Q: What does ML-DFT-LDA give for Zn4Ni24Ir3Ru [Fm-3m]?
A: The heat of formation is -0.06 eV per atom.

Q: What does ML-DFT (r2SCAN) give for the Bi–As antisite pair in BiAsTe3 [R3m] (charge: 0)?
A: The antisite pair formation energy (nearby sites) is -0.08 eV.

Q: What does ML-r2SCAN with HSE06's shift give for amorphous As27Ge18Te51Se4 (remark: a learned potential made the glass; this method failed a lab check)?
A: The predicted optical band gap Eg from the Tauc plot is 0.71 eV.

Task: estimate the ML-hybrid DFT (HSE06) result for the C5H9ErN2O8 (110) surface [C222_1] (from the bulk band edges) (remark: 4f levels left out).
Answer: VBM depth below vacuum 7.85 eV

Task: estimate the ML model of the study of a defect (r2SCAN, against HSE06's band edges) result for interstitial H in Sr2GeO4 [Pna21] (remark: further charges may be stable).
Answer: formation energy of the defect with the Fermi level at mid-gap, under growth conditions that favour it 0.55 eV

Task: estimate the ML-DFT (r2SCAN) result for the Ag2MgGeTe4 (100) surface [I-4].
Answer: VBM depth below vacuum 5.25 eV

Task: estimate the ML-DFT (r2SCAN) result for PrTeN2 [I4_1/amd].
Answer: ωp 3.94 eV

Q: What does ML-HSE06 + spin-orbit coupling give for the interface of In0.375Al0.625As0.5625P0.4375 with GaAs0.5P0.5 (substrate: GaSb(001)) (remark: this method failed a lab check)?
A: The barrier height for electrons going from In0.375Al0.625As0.5625P0.4375 to GaAs0.5P0.5 is -0.39 eV.

Task: estimate the ML-DFT (r2SCAN) result for a dilute Ga solute in Pd [Fm-3m].
Answer: solution energy relative to the elemental solute -2.02 eV

Q: What does ML-DFT (r2SCAN) give for the (0001) surface of TaNbInN [P63/mmc]?
A: The workfunction is 4.19 eV.

Task: estimate the ML-DFT (r2SCAN) result for Zr4AuAs [P4/mcc].
Answer: room-temperature resistivity 57 μΩ cm

Task: estimate the ML-r2SCAN+rVV10 with HSE06 band edges result for monolayer InSe on Bi(01-12) (remark: this method failed a lab check).
Answer: n-type Schottky barrier 0.22 eV

Q: What does ML-DFT (r2SCAN) give for LiCu2PS4 [I-42m]?
A: The mean κ_lat at 300 K with no phonon–isotope scattering (r2SCAN phonon BTE) is 4.9 W/m-K.

Q: What does ML-DFT (r2SCAN) give for ordered Hg0.5Zn0.5O [C2/m]?
A: The static dielectric constant ε0 is 9.6.

Q: What does ML-r2SCAN+rVV10 give for Fe2PdSe6 (2L) (remark: this method failed a lab check)?
A: The work of adhesion is 0.459 J m-2.

Task: estimate the ML-r2SCAN+rVV10 result for CsLa5S8 [Cm].
Answer: B0 53 GPa